Estimates, from a fitted model

Columns: ML-estimated bandgap [eV]; ML-estimated average atomic volume [Å³]
Rb2NaBBr6, 4.6 32.3
Sr5CaZnS7, 3.6 25.1
AsSBr, 2.4 26.1
Mn0.03Sn0.97O2, 3.7 11.79
HfTi0.1Zr0.9O4, 4.4 11.52
LuCo2O4, 1.8 10.89
SnSi0.47Ge0.53Se3, 1.6 26.9
Al0.92Ga0.08Sb, 1.5 28.9
Ca15Yb2C4P2Cl14, 1.6 23.8
Li8ZrSe6, 2.4 18.89
Cs3ZnH5, 4.2 24.0
PbS0.2O0.8 (Pbcm), 2.0 21.5
Cu1.72Zn1.16Sn0.9405Ge0.0495Se4, 1.0 23.0
BaNaAuSnSe4 (C2, #5), 1.7 28.8
PbF1.25I0.75, 3.1 24.1
In0.6Al0.49N0.51P0.4, 1.5 16.79